{"compound": "GaSc7O12", "space_group": "C2/c, No. 15", "method": "ML-r²SCAN", "mean linear CTE at room temperature [×10⁻⁶ K⁻¹]": 6.7}
{"compound": "Ac3Sb2Te5", "space_group": "I-43m, No. 217", "method": "ML-r2SCAN, quasi-harmonic to first order", "r²SCAN orientation-averaged coefficient of linear thermal expansion at room temperature [×10⁻⁶ K⁻¹]": 16.5}
{"compound": "Mg2TiO4", "space_group": "I-42d", "method": "ML-r2SCAN, quasi-harmonic to first order", "r²SCAN orientation-averaged coefficient of linear thermal expansion at room temperature [×10⁻⁶ K⁻¹]": 1.6}
{"compound": "C9H8N2O6", "space_group": "P-1, No. 2", "method": "ML-r²SCAN", "mean linear CTE at room temperature [×10⁻⁶ K⁻¹]": 21.1}